Estimated by a model fitted to DFT

[estimated r²SCAN+rVV10] rutile-type RuO2(110) on top of α-Ta(110): ideal work of separation (W_sep) = 4.96 J m⁻²
[estimated r²SCAN+rVV10] Pnma LaYO3(001) on P-4m2 InGaAs2(112) [zincblende (110)]: ideal work of separation (W_sep) = 1.28 J m⁻²
[estimated r²SCAN+rVV10] hexagonal Hf3Al3C5(0001) on top of cubic ZnSe(100) (remark: this method failed a lab check: work of separation): ideal work of separation (W_sep) = 1.64 J m⁻²
[estimated r²SCAN+rVV10] orthorhombic CrB(010) on top of monoclinic As2S3(010) (remark: this method failed a lab check: work of separation): ideal work of separation (W_sep) = 2.71 J m⁻²
[estimated r²SCAN+rVV10] V(110) on In2O3(11−20) (corundum structure) (remark: this method failed a lab check: a work of adhesion's change between two substrates): separation work = 4.28 J m⁻²
[estimated r²SCAN+rVV10] rhombohedral Sb(0001) on top of orthorhombic Sr2PdO3(101) (remark: this method failed a lab check: work of separation): ideal work of separation (W_sep) = 0.6 J m⁻²
[estimated r²SCAN+rVV10] P63/mmc MnSb(10-10) on Cmcm Zr3AlN(021): ideal work of separation (W_sep) = 2.33 J m⁻²
[estimated r²SCAN+rVV10] hexagonal AuSn(0001) on top of rhombohedral Bi3Se4(0001): ideal work of separation (W_sep) = 0.65 J m⁻²